Machine-learning estimates, not calculations

| compound | theory | remark | result |
|---|---|---|---|
| Fm-3m Cu (100)/Pnnm Zr2Se (100) interface | ML-r2SCAN+rVV10 | - | interface separation energy 2.1 J/m² |
| I4/m Ti5Se4 (110)/P4/nmm LiOH (001) interface | ML-r2SCAN+rVV10 | this method failed a lab check: work of separation | interface separation energy 0.52 J/m² |
| Cmc2_1 Ge2ON2 (100)/Pnna SnWO4 (010) interface | ML-r2SCAN+rVV10 | - | interface separation energy 1.64 J/m² |
| Fm-3m Au (100)/I4/m Ti4O5 (101) interface | ML-r2SCAN+rVV10 | - | interface separation energy 3.11 J/m² |
| I4/mmm Ba3In2O6 (001)/R-3m RbHoS2 (0001) interface | ML-r2SCAN+rVV10 | - | interface separation energy 0.24 J/m² |
| Pm-3m HoRh(110) on Fm-3m ZrC(100) | ML-r2SCAN+rVV10 | - | interface separation energy 2.52 J/m² |
| Pnnm InS(101) on Pnma LaYO3(110) | ML-r2SCAN+rVV10 | - | interface separation energy 1.37 J/m² |
| C2/m NbSb2 (20-1)/F-43m BN (110) interface | ML-r2SCAN+rVV10 | this method failed a lab check: work of separation | interface separation energy 0.43 J/m² |
| Fm-3m Cu(110) on Fm-3m SrCl2(110) | ML-r2SCAN+rVV10 | this method failed a lab check: work of separation | interface separation energy 0.74 J/m² |
| Pd (111) on top of pseudobrookite-type Ta3N5 (011) | ML-r2SCAN+rVV10 | this method failed its lab check | work of interfacial separation per unit area 1.83 J/m² |
| P63mc MoN(10-10) on Cmcm KCuO2(010) | ML-r2SCAN+rVV10 | this method failed a lab check: work of separation | interface separation energy 0.38 J/m² |
| P4/mmm PdHg(110) on P6/mmm LaGa2(0001) | ML-r2SCAN+rVV10 | - | interface separation energy 2.38 J/m² |
| Fm-3m TaN (100)/P6/mmm NbAu2 (10-10) interface | ML-r2SCAN+rVV10 | - | interface separation energy 3.22 J/m² |
| P63/mmc C(0001) on Fm-3m VN(100) | ML-r2SCAN+rVV10 | - | interface separation energy 0.43 J/m² |
| Fm-3m LiI (100)/P-3m1 La2O2Se (0001) interface | ML-r2SCAN+rVV10 | - | interface separation energy 0.5 J/m² |
| Fdd2 Y3Ge5 (011)/I-42d ZnSnP2 (100) interface | ML-r2SCAN+rVV10 | this method failed a lab check: work of separation | interface separation energy 1.16 J/m² |
| Im-3m W (100)/Fd-3m Co3O4 (110) interface | ML-r2SCAN+rVV10 | this method failed a lab check: work of separation | interface separation energy 4.74 J/m² |
| Im-3m Na (110)/P6_3mc ZnO (11-20) interface | ML-r2SCAN+rVV10 | this method failed a lab check: work of separation | interface separation energy 0.96 J/m² |
| Pm-3m ZrRu (110)/I-42m Cu2CdSnTe4 (101) interface | ML-r2SCAN+rVV10 | this method failed a lab check: work of separation | interface separation energy 2.42 J/m² |
| P42/mnm MgF2(110) on F-43m TmNiSb(100) | ML-r2SCAN+rVV10 | - | interface separation energy 0.9 J/m² |
| P4_2/mnm IrO2 (100)/P6/mmm NbAu2 (10-10) interface | ML-r2SCAN+rVV10 | - | interface separation energy 5.41 J/m² |
| Pd(111) on ZrO2-ended BaZrO3(001) (cubic perovskite structure) | ML-r2SCAN+rVV10 | this method failed a lab check: a work of adhesion's change between two substrates | work of interfacial separation per unit area 1.39 J/m² |
| AgMg (110) on top of bismite-type Bi2O3 (−101) | ML-r2SCAN+rVV10 | this method failed a lab check: a work of adhesion's change between two substrates | work of interfacial separation per unit area 1.04 J/m² |
| Fd-3m NdPt2 (111)/Pm-3m NbIr3 (100) interface | ML-r2SCAN+rVV10 | - | interface separation energy 4.49 J/m² |
| P3121 AlPO4(0001) on Fm-3m Na2Se(111) | ML-r2SCAN+rVV10 | - | interface separation energy 1.37 J/m² |
| P2_13 PdGa (100)/C2/m TaAs2 (20-1) interface | ML-r2SCAN+rVV10 | - | interface separation energy 1.84 J/m² |
| Fm-3m Co2MnGa (110)/C2/m TaAs2 (20-1) interface | ML-r2SCAN+rVV10 | - | interface separation energy 2.77 J/m² |
| Zn (0001) on top of β-NaFeO2-type MgSiN2 (100) | ML-r2SCAN+rVV10 | this method failed its lab check | work of interfacial separation per unit area 1.4 J/m² |
| P6_3/mmc TiSe (10-10)/Pm-3m MgPd (100) interface | ML-r2SCAN+rVV10 | - | interface separation energy 1.73 J/m² |
| R-3m CdCN2 (01-12)/Fm-3m KBr (110) interface | ML-r2SCAN+rVV10 | - | interface separation energy 0.36 J/m² |
| P-3m1 Nd2O2S (0001)/Cmcm TlI (010) interface | ML-r2SCAN+rVV10 | - | interface separation energy 0.42 J/m² |
| F-43m BP (110)/F-43m DyNiSb (110) interface | ML-r2SCAN+rVV10 | - | interface separation energy 2.04 J/m² |